A fitted model's guesses for real and hypothetical materials.

| Formula | Symmetry | System | Functional | Result |
|---|---|---|---|---|
| Nb5Te8 | P2/m | (14-1) surface | ML-RPBE | CO adsorption energy (RPBE) -1.0 eV |
| TiW2C3 | P63/mmc | (11-20) surface | ML-RPBE | COOH adsorption energy (RPBE) -1.6 eV |
| Y3Pd3In | Cmcm | (010) surface | an ML model of the study of adsorption in HSE06 (starting from r2SCAN's structures) | CH3 adsorption energy (HSE06) 0.2 eV |
| orthorhombic Sr2S5Sn3 | Ibam, No. 72 | (010) face | an ML model of the study of adsorption in HSE06+D4 (starting from r2SCAN+rVV10's structures) | adsorption energy of sulfur from HSE06 with the D4 dispersion correction 0.2 eV |
| Mg5Pd6Zn | Immm | (100) surface | ML-RPBE | energy of hydrogen adsorption with the revised Perdew–Burke–Ernzerhof (RPBE) functional -0.3 eV |
| tetragonal Mo5ZnSc | P4/mmm, No. 123 | (101) face | ML-RPBE | energy of nitrogen adsorption with the revised Perdew–Burke–Ernzerhof (RPBE) functional -1.9 eV |
| rhombohedral Tl2Pu3Sb11 | R3, No. 146 | (11-20) face | ML-BEEF-vdW, on RPBE's structures | BEEF-vdW-computed energy of adsorption for CH3 0.8 eV |
| Hf9Mo4In | P63/mmc | (10-10) surface | ML-RPBE | energy of hydrogen adsorption with the revised Perdew–Burke–Ernzerhof (RPBE) functional -1.0 eV |
| tetragonal Nb4TiC4 | I4/m, No. 87 | (001) face | an ML model of the study of adsorption in HSE06+D4 (starting from r2SCAN's structures) | adsorption energy of hydrogen from HSE06 with the D4 dispersion correction -1.0 eV |
| orthorhombic Au3Pb8Rh4Fe | Imma, No. 74 | (011) face | an ML model of the study of adsorption in HSE06+D4 (starting from r2SCAN's structures) | adsorption energy of hydrogen from HSE06 with the D4 dispersion correction -0.4 eV |
| orthorhombic Ru2Zr | Pnma, No. 62 | (100) face | an ML model of the study of adsorption in HSE06 (starting from r2SCAN's structures) | E_ads(H) from HSE06 -1.0 eV |
| cubic Ni9ZrYTe12O5 | Im-3, No. 204 | (110) face | an ML model of the study of adsorption in HSE06+D4 (starting from r2SCAN's structures) | adsorption energy of hydrogen from HSE06 with the D4 dispersion correction -0.7 eV |
| rhombohedral GaCr8Pd3 | R3m, No. 160 | (11-20) face | ML-r2SCAN meta-GGA | *H2O adsorption energy ΔE from r2SCAN -0.8 eV |
| triclinic Ca2Sr3Na15Cl25 | P-1, No. 2 | (010) face | ML-r2SCAN meta-GGA | ΔE_F* (r2SCAN) 1.2 eV |
| monoclinic Ga5Co2Ti2Zr2 | P2/m, No. 10 | (100) face | ML-RPBE | energy of nitrogen adsorption with the revised Perdew–Burke–Ernzerhof (RPBE) functional -1.4 eV |
| NiHf2O6 | P321 | (01-12) surface | an ML model of the study of adsorption in HSE06 (starting from r2SCAN's structures) | NH3 adsorption energy (HSE06) -1.9 eV |